# Machine-learning estimates for real and hypothetical materials

When non-crystalline (Zr<sub>0.47</sub>Ti<sub>0.28</sub>Si<sub>0.25</sub>)O<sub>2</sub> is calculated with ML-r2SCAN+rVV10 (remark: a learned potential made the glass), the formation energy E<sub>f</sub> is -3.37 eV/atom. We ran ML-r2SCAN on Th<sub>6</sub>Zr<sub>4</sub>S<sub>5</sub>N<sub>10</sub> [P-1] and found that its G-modulus is 64 GPa. When W<sub>31</sub>Cd [Fm-3m] is calculated with ML-LDA, the bulk modulus B is 327 GPa. When non-crystalline tungsten silicon tantalum lead oxide (W<sub>0.45</sub>Si<sub>0.32</sub>Ta<sub>0.18</sub>Pb<sub>0.05</sub>O<sub>2.49</sub>) is calculated with ML-r2SCAN+rVV10 (remark: a learned potential made the glass), the E is 43.9 GPa. When the (011) surface of C2H12B2N2 [P21/c] (from the bulk band edges) is calculated with ML-r2SCAN+rVV10, the VBM depth below vacuum is 7.04 eV. When the YSe/AlGaN<sub>2</sub> (0001) contact is calculated with ML-r2SCAN, the interfacial energy γ is 0.46 J/m2. When the (110) surface plane of TaVN<sub>2</sub> [P4/mmm] is calculated with ML-r2SCAN, the ΔE<sub>ads</sub>(OH) at the r²SCAN level is -1.60 eV. When amorphous Y2Zr2O7 on InGaAs2 is calculated with ML-r2SCAN with hybrid band edges (remark: a learned potential made the glass; this method failed a lab check), the conduction band offset (insulator minus the semiconductor) is 2.58 eV. We ran ML-r2SCAN+rVV10 on the neutral point defect V<sub>Mn</sub> in Ba<sub>2</sub>Mn<sub>15</sub>Al<sub>2</sub> [Pm] (at the Mn-rich extreme) and found that its E<sub>f</sub> is 0.84 eV. We ran ML-r2SCAN+rVV10 on amorphous Sc37Hf31La17Al15 oxide (remark: a learned potential made the glass) and found that its ρ is 6.15 g cm⁻³. When the point defect O<sub>i</sub> in sodium triniobate [P2<sub>1</sub>/m] is calculated with ML-HSE06 (remark: further charges may be stable), the (+/0) level relative to the valence band maximum is 1.82 eV. When a dilute Sc solute in bcc molybdenum is calculated with ML-r2SCAN, the impurity solution energy relative to its pure element is -0.13 eV.